Surrogate-model predictions

orthorhombic Pd3B(001) grown on bcc potassium(100) by ML-estimated r2SCAN+rVV10 => W_sep 1.4 J/m^2
marcasite-type copper diselenide (010) grown on orthorhombic hafnium monosilicide (110) by ML-estimated r2SCAN+rVV10 => W_sep 2.32 J/m^2
fcc rhodium(111) grown on tetragonal zinc fluoride (101) by ML-estimated r2SCAN+rVV10 (remark: this method failed a lab check: work of separation) => W_sep 0.99 J/m^2
cubic scandium trialuminide (111) grown on cubic ceria(111) by ML-estimated r2SCAN+rVV10 (remark: this method failed a lab check: work of separation) => W_sep 1.94 J/m^2